Approximate values from a learned model (not calculations):

ML-r²SCAN run on tetragonal Pd4Mo9Fe3Al2 (P4mm, No. 99) finished: rms band velocity at the Fermi level = 3.33 ×10⁵ m/s
ML-r²SCAN run on tetragonal RuZr5 (P4/mmm, No. 123) finished: rms band velocity at the Fermi level = 3.74 ×10⁵ m/s
ML-r²SCAN run on monoclinic Au6Ni5Fe (P2/m, No. 10) finished: rms band velocity at the Fermi level = 4.25 ×10⁵ m/s
ML-r²SCAN run on tetragonal Ga4Pd6Y (I422, No. 97) finished: rms band velocity at the Fermi level = 4.74 ×10⁵ m/s
ML-r2SCAN+rVV10 run on monoclinic AuPTe (C2/m, No. 12) finished: rms band velocity at the Fermi level = 7.83 ×10⁵ m/s
ML-r²SCAN run on WTi4Ru (F-43m) finished: rms band velocity at the Fermi level = 1.70 ×10⁵ m/s
ML-r²SCAN run on monoclinic VNb6TaTe6S6 (C2/m, No. 12) finished: rms band velocity at the Fermi level = 2.39 ×10⁵ m/s
ML-r²SCAN run on orthorhombic Li2FeMn (Imm2, No. 44) finished: rms band velocity at the Fermi level = 3.58 ×10⁵ m/s
ML-r²SCAN run on hexagonal CoMoP (P-62m, No. 189) finished: rms band velocity at the Fermi level = 1.95 ×10⁵ m/s
ML-r²SCAN run on orthorhombic Zn5Au2Ba (Immm, No. 71) finished: rms band velocity at the Fermi level = 7.33 ×10⁵ m/s
ML-r²SCAN run on trigonal Ir3Ni6FeGa5Mn2Ti4 (P-3m1, No. 164) finished: rms band velocity at the Fermi level = 2.41 ×10⁵ m/s
ML-r²SCAN run on tetragonal Ga3ZnCo4Sr2 (P-4m2, No. 115) finished: rms band velocity at the Fermi level = 2.91 ×10⁵ m/s
ML-r²SCAN run on rhombohedral AlNb6Ti8 (R-3, No. 148) finished: rms band velocity at the Fermi level = 1.85 ×10⁵ m/s
ML-r²SCAN run on monoclinic Au2Rh3La8 (C2/m, No. 12) finished: rms band velocity at the Fermi level = 2.49 ×10⁵ m/s
ML-r2SCAN+rVV10 run on rhombohedral Pt3IrAg8Te4 (R-3m, No. 166) finished: rms band velocity at the Fermi level = 5.07 ×10⁵ m/s
ML-r²SCAN run on monoclinic AuCu2F3 (C2/m, No. 12) finished: rms band velocity at the Fermi level = 3.51 ×10⁵ m/s
ML-r2SCAN+rVV10 run on In4Sn4Ge3 (P-1) finished: rms band velocity at the Fermi level = 7.62 ×10⁵ m/s
ML-r²SCAN run on monoclinic Ag3RhCa3 (C2/m, No. 12) finished: rms band velocity at the Fermi level = 4.90 ×10⁵ m/s
ML-r²SCAN run on rhombohedral CuPd2Ca (R-3m, No. 166) finished: rms band velocity at the Fermi level = 5.76 ×10⁵ m/s
ML-r²SCAN run on triclinic Ni2Zr2Ge2N (P-1, No. 2) finished: rms band velocity at the Fermi level = 3.14 ×10⁵ m/s
ML-r²SCAN run on rhombohedral Zn17MgY (R3m, No. 160) finished: rms band velocity at the Fermi level = 6.80 ×10⁵ m/s
ML-r²SCAN run on cubic AlTi3 (Pm-3m, No. 221) finished: rms band velocity at the Fermi level = 2.56 ×10⁵ m/s
ML-r²SCAN run on tetragonal Ir3Sr2SbSi4 (P-4m2, No. 115) finished: rms band velocity at the Fermi level = 5.18 ×10⁵ m/s
ML-r2SCAN+rVV10 run on hexagonal TaRh2F6 (P6_3/mmc, No. 194) finished: rms band velocity at the Fermi level = 4.82 ×10⁵ m/s